# Surrogate-model predictions for materials that may not exist (not calculations)

ML-r²SCAN with HSE06 band edges run on B7AsP6 (R3), S on P's site, in the growth that favours it most (remark: further charges may be stable) finished: energy of defect formation with the Fermi level at the gap centre = 1.47 eV
ML-r²SCAN run on AlPd4 (#198) finished: unscreened plasma frequency = 3.49 eV
ML-r²SCAN run on AlFO4Se (#15) finished: hole effective mass = 3.3 m0
ML-r²SCAN+rVV10 with HSE06 band edges run on single-layer PdS2 in contact with NiSi2(110) (remark: this method failed a lab check) finished: φBn = 0.68 eV
ML-r²SCAN run on amorphous Si53Al33Ca14 oxynitride with 31% N (remark: a learned potential made the glass) finished: zero-frequency dielectric constant = 8.1
ML-HSE run on PbTeSe3 (Pnma) finished: ion-clamped dielectric constant = 13.3
ML-r²SCAN run on InPt2Y5 (#140) finished: modulus of rigidity = 20.0 GPa
ML-r²SCAN run on La10MgO30Ti7 (#143), (0001)-oriented surface finished: ionization energy = 5.26 eV
ML-r²SCAN with HSE06 band edges run on carborundum (#186), point defect Ga_Si (remark: further charges may be stable) finished: acceptor ionization energy (-/0) = 0.32 eV
ML-HSE run on Ca6SnO8 (Fm-3m), V on Ca's site (remark: further charges may be stable) finished: (0/+) level relative to the valence band maximum = 3.56 eV
ML-r²SCAN, quasi-harmonic to first order run on Nb5Au4P4 (I4/m) finished: αV/3 at 300 K (r2SCAN) = 10.5 10⁻⁶/K
ML-r²SCAN run on CaF4Mg (#36), calculated at 300 K finished: monoisotopic lattice thermal conductivity = 2.39 W/m·K
ML-r²SCAN run on Sb3Ti5Zn (#193), (10-12)-oriented surface finished: γ_surf = 1.40 J/m2
ML-r²SCAN run on La10In3As3 (P-62m) finished: unscreened plasma frequency = 1.48 eV
ML-r²SCAN+rVV10 run on a-Hf0.56La0.22Ta0.22O2 (remark: a learned potential made the glass) finished: per-atom formation energy = -3.62 eV/atom
ML-r²SCAN run on Ni2V2Zn (#127) finished: B0 = 183 GPa
an ML model of the study of a defect (r²SCAN+rVV10, against HSE06's band edges) run on CsInRbSb2 (#62), point defect H_i (remark: further charges may be stable) finished: ΔEf of the defect at midgap under optimal growth conditions for its formation = 1.31 eV
ML-r²SCAN run on ZnGa3Cu2Au6 (Pca21) finished: predicted band gap = 0.00 eV
ML-r²SCAN+rVV10 with HSE06 band edges run on monolayer InSe on CoSi2(111) (remark: this method failed a lab check) finished: φBn = 0.74 eV
ML-HSE06 + SOC run on Al0.75In0.25P–In0.125Al0.375Ga0.5P heterointerface, (110) orientation, at the in-plane lattice constant of Al0.25Ga0.75P (remark: this method failed a lab check) finished: valence band offset Ev(In0.25Al0.75P) − Ev(In0.125Al0.375Ga0.5P) = -0.13 eV
ML-r²SCAN run on AlZn (#221), Al–Zn exchange defect, charge: 0 finished: ΔE for site exchange of a nearby atom pair = 0.21 eV
ML-r²SCAN run on Pt3Y on amorphous HfO2 (remark: a learned potential made the glass) finished: unrelaxed Wad = 2.53 J/m2
ML-HSE06 + SOC run on GaSb–In0.25Al0.75As0.1875Sb0.8125 heterointerface, (001) orientation, at the in-plane lattice constant of InAs (remark: this method failed a lab check) finished: conduction band offset Ec(In0.25Al0.75As0.1875Sb0.8125) − Ec(GaSb) = 0.41 eV
ML-r²SCAN+rVV10 with HSE06 band edges run on P42/mnm SnO2(101) covered by P-43m Cu3NbSe4(110) finished: valence band offset Ev(Cu3NbSe4) − Ev(SnO2) = 2.34 eV
ML-r²SCAN+rVV10 run on Fm-3m Ag(100)/P3121 GeO2(10-11) interface (remark: this method failed a lab check) finished: work of separation = 1.49 J/m2
ML-r²SCANh run on Mg5S12Zn7 (#5) finished: ion-clamped dielectric constant = 4.52
ML-PBEsol, on the structure from r²SCAN run on Na2O8Se2Sn (#166) finished: ion-clamped dielectric constant = 3.47
ML-r²SCAN run on Ir5RhTa6 (#71) finished: ΔEf = -0.62 eV/atom
ML-r²SCAN run on GdUTe6 (Amm2) finished: B0 = 39.1 GPa
ML-HSE run on KNa5O4 (#65), (010)-oriented surface, from the bulk band edges finished: ionization energy = 3.15 eV
ML-HSE06 + SOC run on AlAs0.1875P0.3125Sb0.5–Ga0.625In0.375P heterointerface, (001) orientation, at the in-plane lattice constant of GaSb (remark: this method failed a lab check) finished: conduction band offset Ec(In0.375Ga0.625P) − Ec(AlAs0.1875P0.3125Sb0.5) = -0.36 eV
ML-r²SCAN+rVV10 run on Zn(0001)/scheelite-type LiYF4(112) interface (remark: this method failed a lab check) finished: work of separation = 0.31 J/m2